A fitted model's guesses for materials that may not exist

ML-DFT (r2SCAN) run on B₂Ca₄H₄Na₄O₁₁(110) surface in No. 31 finished: IP = 3.96 eV
ML-DFT (r2SCAN) run on Gd2SnS5 in Pbam, at 300 K finished: isotope-pure lattice thermal conductivity (LTC) = 3.4 W/m·K